Properties predicted by machine learning:

crystal	symmetry	case	functional	remark	result
La2MnSnSe5	Cmc21	-	ML-HSE06	-	predicted energy gap 1.00 eV
KGaAs4	Pnma	As vacancy	ML-r2SCAN with HSE06 band edges	further charges may be stable	(0/-1) level relative to the valence band maximum 0.40 eV
Ca₆Hf₂Mg₃ZrPt₁₁	P3m1, #156	(101̄2) surface	ML-r²SCAN	-	surface energy γ 1.16 J/m²
Nb₄C₃P	P6₃/mmc, #194	-	ML-PBEsol	-	bulk resistivity at room temperature 33.5 μΩ cm
interface of InₓGa₁₋ₓSb (x = 0.4375) with Zn₀.₁₂₅Cd₀.₈₇₅Se₀.₂₅Te₀.₇₅ on In₀.₁₂₅Al₀.₈₇₅Sb(001)	-	-	ML-HSE06 + spin-orbit coupling	this method failed a lab check	barrier height for electrons going from In₀.₄₃₇₅Ga₀.₅₆₂₅Sb to Zn₀.₁₂₅Cd₀.₈₇₅Se₀.₂₅Te₀.₇₅ 0.07 eV
Zr3NiGe2	Pnma	-	ML-r²SCAN	-	αV/3 at 300 K 8.8 10⁻⁶/K
AgCu₃Al₄Te₈	P3̄m1, #164	-	ML-r²SCAN	-	elastic shear modulus 21.1 GPa
Cs₂La₂GeS₂	R3̄m, #166	-	ML-HSE06	-	predicted energy gap 0.22 eV
NaLi2Ga	P1	-	ML-r²SCAN	-	elastic shear modulus 10.3 GPa
interface of LaGaₓSc₁₋ₓO₃ (x = 0.75) with La₀.₅Bi₀.₅Al₀.₂₅Lu₀.₇₅O₃ on SrTiO₃(001)	-	-	an ML model of a dielectric-dependent hybrid + spin-orbit coupling	this method failed a lab check	barrier height for holes going from LaGa₀.₇₅Sc₀.₂₅O₃ to La₀.₅Bi₀.₅Al₀.₂₅Lu₀.₇₅O₃ -1.08 eV
Ca4SbNSe	Cmcm	-	ML-r2SCAN+rVV10	-	electron effective mass 0.35 m0
Ti₅Nb₅P₆	Amm2, #38	-	ML-r²SCAN	-	predicted energy gap 0.00 eV